Neural-network predictions for possibly hypothetical materials (not simulated directly).

| Formula | Space group | Theory | Reflectivity at 650 nm [%] |
|---|---|---|---|
| tetragonal GaMgNi13Zn14 | P4/mmm | ML-r²SCAN | 61.6 |